Output of a DFT surrogate for known or invented materials (not calculations)

compound, theory, remark, electron Schottky barrier [eV]
P6/mmm ZrB2(10-11) on P63mc PbI2(0001) [4H polytype], ML-r²SCAN+rVV10 with HSE06 band edges, this method failed a lab check, -0.34
fcc Ag(110)/α-ThSiO4(110), ML-r²SCAN+rVV10 with HSE06 band edges, this method failed a lab check, 2.31
WC-type MoP(0001)/orthorhombic InPO4(011), ML-r²SCAN+rVV10 with HSE06 band edges, this method failed a lab check, 1.40
Fm-3m NdSb(100) on P21/c Ba3P14(011), ML-r²SCAN+rVV10 with HSE06 band edges, this method failed a lab check; 4f levels left out, 0.72
hexagonal TaB2(0001)/apatite-type Sr5P3O12F(0001), ML-r²SCAN+rVV10 with HSE06 band edges, this method failed a lab check, 3.30
cubic NdSe(100)/orthorhombic MoO3(100), ML-r²SCAN+rVV10 with HSE06 band edges, this method failed a lab check; 4f levels left out, 0.18
bcc Ta(110)/cubic LaN(100), ML-r²SCAN+rVV10 with HSE06 band edges, this method failed a lab check, -0.57
hexagonal Ti2GaC(0001)/orthorhombic Bi2S3(100), ML-r²SCAN+rVV10 with HSE06 band edges, this method failed a lab check, 0.21
fcc Ag(111)/monoclinic Cu2SnS3(010), ML-r²SCAN+rVV10 with HSE06 band edges, this method failed a lab check, 0.00
tetragonal NbP(001)/hexagonal K3P(10-10), ML-r²SCAN+rVV10 with HSE06 band edges, this method failed a lab check, -0.04
cubic LaZn(100)/trigonal SrMg2Sb2(0001), ML-r²SCAN+rVV10 with HSE06 band edges, this method failed a lab check, 0.39
α-Pt2Si(112)/rhombohedral Bi2Te2S(0001), ML-r²SCAN+rVV10 with HSE06 band edges, this method failed a lab check, -0.66
cubic ScPd3(100)/orthorhombic InVO4(011), ML-r²SCAN+rVV10 with HSE06 band edges, this method failed a lab check, 0.92
body-centered tetragonal In(101)/rock-salt KH(100), ML-r²SCAN+rVV10 with HSE06 band edges, this method failed a lab check, 1.66
cubic CoGa(110)/loellingite FeAs2(101), ML-r²SCAN+rVV10 with HSE06 band edges, this method failed a lab check, 0.65
hexagonal Ti2AlC(0001)/orthorhombic Ca3GeO(110), ML-r²SCAN+rVV10 with HSE06 band edges, this method failed a lab check, 0.59
cubic MgPd(110)/rhombohedral Sb2TeSe2(0001), ML-r²SCAN+rVV10 with HSE06 band edges, this method failed a lab check, -0.24
P63/mmc Ti(0001) on P41212 MgAs4(100), ML-r²SCAN+rVV10 with HSE06 band edges, this method failed a lab check, 0.86
tetragonal TiAl(110)/rock-salt KF(100), ML-r²SCAN+rVV10 with HSE06 band edges, this method failed a lab check, 1.24
rock-salt NdSb(100)/cubic Si(110), ML-r²SCAN+rVV10 with HSE06 band edges, this method failed a lab check; 4f levels left out, 0.52
"L12 ScRh3(110)/orthorhombic Si2N2O(100), lattice match 2", ML-r²SCAN+rVV10 with HSE06 band edges, this method failed a lab check, 3.90
"P6/mmm ThNi2(10-10) on Pnma GeS(100), fit 3", ML-r²SCAN+rVV10 with HSE06 band edges, this method failed a lab check, 0.71
orthorhombic Cu2SnTe3(010)/cubic CdTe(110), ML-r²SCAN+rVV10 with HSE06 band edges, this method failed a lab check, 0.51
Heusler Co2MnSn(110)/α-BiNbO4(010), ML-r²SCAN+rVV10 with HSE06 band edges, this method failed a lab check, 1.66